# Machine-learning estimates (not simulated directly)

Crystal, Symmetry, System, Functional, Surface energy σ [J m⁻²]
NbNiF7, P213, (221) surface, ML-r2SCAN, 0.40
Ag2Nb4O11 (silver niobium oxide), R3c, (11-20) surface, ML-r2SCAN, 0.98
MgMnTi3O8 (magnesium manganese titanium oxide), Pmn2_1, (110) surface, ML-r²SCAN+U, 0.98
Sc-Ni-Sn compound Sc2NiSn6, Cmmm, (010) surface, ML-r2SCAN, 0.85
Hf-Ti-Mn compound HfTi2Mn9, R-3m, (10-17) surface, ML-r2SCAN, 2.04
CaCu3Mn2Te2O12 (110), Pn-3, -, ML-r2SCAN, 1.16
C4H14CuK2N6O8, P21/c, (11-1) surface, ML-r2SCAN, 0.22
IrAs, P63/mmc, (20-21) surface, ML-r2SCAN, 0.86